| Compound | Symmetry | System | Functional | Remark | Result |
|---|---|---|---|---|---|
| ZnTe₀.₅Se₀.₅–InP heterointerface, (001) orientation, at the in-plane lattice constant of GaSb | - | - | ML-HSE06+SOC | this method failed a lab check | CBM of InP relative to ZnSe₀.₅Te₀.₅ -0.61 eV |
| a-Zr₁₇.₃Si₁₆O₆₆.₇ | - | - | ML-r2SCAN with HSE06's shift | a learned potential made the glass; this method failed a lab check | estimated optical gap E_opt from Tauc extrapolation 5.52 eV |
| interface between a-Hf₀.₇Ti₀.₃O₂ and GaAs | - | - | ML-r2SCAN with hybrid band edges, after melting in r2SCAN | this method failed a lab check | CBM of Hf₀.₇Ti₀.₃O₂ relative to GaAs 1.37 eV |
| BaSrIn₂Se₅ | P2₁/c, no. 14 | Li_Ba | an ML model of the study of a defect (r2SCAN, against HSE06's band edges) | further charges may be stable | defect formation energy (DFE) with EF at the center of the band gap, under defect-favoring growth conditions 0.53 eV |